Estimates, from a fitted model

Columns: ML-estimated band-gap energy [electron volts]; ML-estimated volume per atom V₀ [Å³ per atom]; ML-estimated ΔH_f [eV per atom]; ML-estimated high-frequency dielectric constant
CuRb$_{2}$Br$_{4}$ = 1.68 33.8 -1.4 3.41
Na$_{0.4}$Ag$_{0.6}$AsSe$_{2}$ = 1.60 24.5 -0.31 9.5
AgScZnO$_{3}$ = 3.35 13.04 -2.2 4.63
GaAs$_{0.94}$Sb$_{0.06}$ (space group F$\bar{4}$3m, no. 216) = 1.22 23.0 -0.39 11.4
Mo$_{0.04}$Si$_{0.96}$Se$_{2}$ = 1.60 28.1 -0.58 5.2
GaP$_{0.84}$Sb$_{0.16}$ = 1.82 21.5 -0.44 9.9
RuSe$_{0.1}$O$_{1.9}$ = 0.70 10.49 -1.1 12.9
BaKI$_{3}$ = 4.83 44.9 -1.9 3.30
NH$_{6}$SiBC$_{2}$Br$_{2}$ (space group R3c, no. 161) = 4.88 14.47 -0.50 2.70
CsO$_{6}$S$_{2}$Sc = 5.46 16.54 -2.2 2.82
InPbBiS$_{4}$ = 1.18 24.3 -0.51 10.6
BaB$_{4}$S$_{0.75}$O$_{6.25}$ = 4.97 12.79 -2.7 2.94
Bi$_{2}$Te$_{2.5}$S$_{0.5}$ = 0.25 32.5 -0.19 29.9
Sc3In4GaSe12 (space group C2/m) = 1.57 25.7 -1.1 7.5
FeTaBa$_{4}$O$_{8}$ = 2.21 15.80 -3.0 4.48
HgGaInSe$_{4}$ = 1.72 26.7 -0.58 7.5